Surrogate-model predictions for materials that may not exist (not first-principles results)

We ran ML-r²SCAN on intermetallic Pd<sub>3</sub>Ta [Fm-3m] and found that its DOS-weighted average phonon frequency ω<sub>av</sub> is 130 cm⁻¹.
We ran ML-r²SCAN on intermetallic VFe<sub>5</sub>Al<sub>2</sub> [I4/mmm] and found that its DOS-weighted average phonon frequency ω<sub>av</sub> is 228 cm⁻¹.
We ran ML-r²SCAN on barium scandium fluoride (BaSc<sub>2</sub>F<sub>8</sub>) [C2/m] and found that its DOS-weighted average phonon frequency ω<sub>av</sub> is 278 cm⁻¹.
When aluminum gallium arsenide (Al<sub>2</sub>GaAs<sub>3</sub>) [I-4m2] is calculated with ML-r²SCAN+rVV10, the DOS-weighted average phonon frequency ω<sub>av</sub> is 223 cm⁻¹.
We ran ML-r²SCAN+U on CrGa3SbAsF9 [I4/mmm] and found that its DOS-weighted average phonon frequency ω<sub>av</sub> is 218 cm⁻¹.
When Ca<sub>3</sub>(SO<sub>4</sub>)(TeO<sub>3</sub>)<sub>2</sub> [P2<sub>1</sub>] is calculated with ML-r²SCAN, the DOS-weighted average phonon frequency ω<sub>av</sub> is 383 cm⁻¹.
We ran ML-r²SCAN on CsDyO2 [R-3m] and found that its DOS-weighted average phonon frequency ω<sub>av</sub> is 224 cm⁻¹.
When lithium silver vanadium sulfide (LiAg<sub>2</sub>VS<sub>4</sub>) [Pmn2<sub>1</sub>] is calculated with ML-r²SCAN, the DOS-weighted average phonon frequency ω<sub>av</sub> is 208 cm⁻¹.
We ran ML-r²SCAN+U on KCr(SO4)2 [P-3] and found that its DOS-weighted average phonon frequency ω<sub>av</sub> is 500 cm⁻¹.
When C<sub>2</sub>H<sub>8</sub>Co<sub>2</sub>O<sub>8</sub>P<sub>2</sub> [P4/mmm] is calculated with ML-r²SCAN+rVV10, the DOS-weighted average phonon frequency ω<sub>av</sub> is 926 cm⁻¹.
When Sb<sub>2</sub>Fe<sub>4</sub>O<sub>9</sub> [Pbam] is calculated with ML-r²SCAN+U, the DOS-weighted average phonon frequency ω<sub>av</sub> is 341 cm⁻¹.
When AsIn4 [Ccce] is calculated with ML-r²SCAN, the DOS-weighted average phonon frequency ω<sub>av</sub> is 85 cm⁻¹.
We ran ML-r²SCAN on LiCuZr2F11 [P-1] and found that its DOS-weighted average phonon frequency ω<sub>av</sub> is 280 cm⁻¹.
We ran ML-r²SCAN on silver rhodium copper fluoride (AgRhCu<sub>2</sub>F<sub>8</sub>) [I422] and found that its DOS-weighted average phonon frequency ω<sub>av</sub> is 265 cm⁻¹.
When SrRuO3 [P63/mmc] is calculated with ML-r²SCAN, the DOS-weighted average phonon frequency ω<sub>av</sub> is 306 cm⁻¹.
When BiOsO4 [P-1] is calculated with ML-r²SCAN, the DOS-weighted average phonon frequency ω<sub>av</sub> is 333 cm⁻¹.